Estimated by a model fitted to DFT

| Compound | Theory | Remark | Work of separation [J/m^2] |
|---|---|---|---|
| TlBiS₂ (0001) [R-3m] covered by PdCoO₂ (01-15) [R-3m] | ML-predicted r²SCAN+rVV10 | this method failed a lab check: work of separation | 1.04 |
| TeO₃ (0001) [R-3c] covered by InF₃ (0001) [R-3c] | ML-predicted r²SCAN+rVV10 | - | 1.54 |
| Pm-3m Ti3AlN(100) on F-43m InP(110) | ML-predicted r²SCAN+rVV10 | this method failed a lab check: work of separation | 2.05 |
| P-62m Pd2Ge(10-10) on I4/mmm Cs2HgO2(001) | ML-predicted r²SCAN+rVV10 | this method failed a lab check: work of separation | 0.51 |